ML-r2SCAN+SOC gives B16H15NO3 (P-1) a valence spin splitting of 0.00 meV.
ML-r2SCAN+SOC gives La2Te3 (I41md) a valence spin splitting of 0.11 meV.
ML-r2SCAN+SOC predicts that Cd6Si4SnP4Se2O32 (C2/m) has a valence spin splitting of 0.00 meV.
ML-r2SCAN+SOC gives AuAsS2 (Cm) a valence spin splitting of 14.43 meV.
ML-r2SCAN+SOC predicts that Ca2P3I (C2/c) has a valence spin splitting of 0.00 meV.
ML-r2SCAN+SOC gives CaMgSn2Se4 (P2/m) a valence spin splitting of 0.00 meV.
ML-r2SCAN+SOC predicts that Sr6N3IBr2 (P-3m1) has a valence spin splitting of 0.00 meV.
ML-r2SCAN+SOC predicts that Ra2SiS4 (P21/m) has a valence spin splitting of 0.00 meV.